ML-r²SCAN+rVV10 gives Fm-3m KBr(110) on Fd-3m Si(111) (remark: this method failed a lab check) a work of separation (WoS) of 0.63 J/m².
ML-r²SCAN+rVV10 gives F4̄3m GaAs(111)B with a Fm3̄m SrO(100) overlayer, fit 2 (remark: this method failed a lab check) a work of separation (WoS) of 1.02 J/m².